Approximate values from a learned model for real and hypothetical materials (not calculations):

ML-r2SCAN+rVV10 predicts that Hf-La-Zr-Si-O glass (cation ratio Hf:La:Zr:Si = 57:26:11:6) (remark: a learned potential made the glass) has a mass density of 7.71 g/cm³. ML-r²SCAN predicts that amorphous Si53Y37Ta10 oxide (remark: a learned potential made the glass) has a formation energy E_f of -3.25 eV/atom. ML-r2SCAN with HSE06 band edges gives YPd₃/4H-SiC(0001̄) (remark: this method failed a lab check) a Schottky barrier height for electrons of 1.48 eV. ML-GGA-PBEsol predicts that orthorhombic Ag₄Pd₃ in No. 71 has an enthalpy of formation of -0.05 eV/atom. ML-r2SCAN+rVV10 predicts that a LaBr₃(101̄0)/Pd(100) junction (remark: this method failed a lab check) has a work per unit area to separate the interface into two free surfaces of 1.04 J m⁻². an ML model of a learned potential gives Sr-Si-La-O glass (cation ratio Sr:Si:La = 53:40:7) a mass density of 3.95 g/cm³. ML-r2SCAN with HSE06 band edges predicts that a zirconium dopant on a selenium site in rhombohedral Al₂Mg₃Se₆ in No. 166 (in the growth that favours it most) (remark: further charges may be stable) has a formation energy for EF in the middle of the band gap of 2.33 eV. ML-r²SCAN predicts that triclinic PtSnPa₄O₁₂ in No. 2 has a modulus of rigidity (G) of 66 GPa. ML-GW (G0W0@r2SCAN) predicts that cubic Cd₄Se₃S in No. 215 has a predicted VBM–CBM gap of 1.88 eV. ML-GGA-PBEsol gives Y4C11 in P4/n a compression modulus of 139 GPa. ML-r²SCAN predicts that (Hf₀.₅₂Sn₀.₄₈)O₂ glass (remark: a learned potential made the glass) has a static dielectric constant of 16.6. ML-HSE06 + spin-orbit coupling predicts that GaAs0.375P0.625/Al0.8125Ga0.1875As on GaAs(001) (remark: this method failed a lab check) has an Ev(GaAs₀.₃₇₅P₀.₆₂₅) - Ev(Al₀.₈₁₂₅Ga₀.₁₈₇₅As) of 0.30 eV. ML-r²SCAN predicts that monoclinic AgCuCa₂ in No. 11 has an enthalpy of formation of -0.18 eV/atom. ML-r²SCAN gives TiSe/diamond(111) a specific interface energy γi of 3.21 J m⁻². ML-r²SCAN gives monoclinic SiFeNiIr in No. 12 a modulus of rigidity (G) of 82 GPa. ML-r²SCAN predicts that tetragonal WCaBa₂O₆ in No. 87 has an electronic dielectric constant of 4.21. ML-r²SCAN gives triclinic Na₂ZnSbS₄H in No. 2 an electron effective mass m* of 1.03 mₑ. ML-r2SCAN+rVV10 gives orthorhombic Ga₂SeO₅ in No. 71 an enthalpy of formation of -1.37 eV/atom. an ML model of a dielectric-dependent hybrid + spin-orbit coupling predicts that the interface of β-Ga₀.₇₅Al₁.₂₅O₃ with β-In₀.₅Al₀.₅GaO₃, coherently strained to (001)-oriented β-AlGaO₃ (remark: this method failed a lab check) has an Ev(β-Al₁.₂₅Ga₀.₇₅O₃) - Ev(β-Al₀.₅In₀.₅GaO₃) of -0.55 eV. ML-r2SCAN+rVV10 gives CuAu(101) bonded to BaF₂(111) (remark: this method failed a lab check) a reversible work per unit area to separate the interface into two free surfaces of 0.48 J m⁻². ML-r²SCAN gives a film of Pt₃Pb on amorphous Al₂O₃ (remark: a learned potential made the glass; this method failed a lab check) a Φm,eff of 4.70 eV. ML-r2SCAN+rVV10 with HSE06 band edges gives the single-layer SnSe/Rh(111) interface (remark: this method failed a lab check) a Schottky barrier height for electrons of 0.58 eV. ML-r2SCAN+rVV10 gives P63mc GaN(11-20) on R-3 MgTiO3(10-14) (remark: this method failed a lab check) a work per unit area to separate the interface into two free surfaces of 1.62 J m⁻². ML-r²SCAN predicts that a dilute Cu solute in cubic Ce in No. 229 has a solution energy referenced to the solute's elemental chemical potential of 0.50 eV.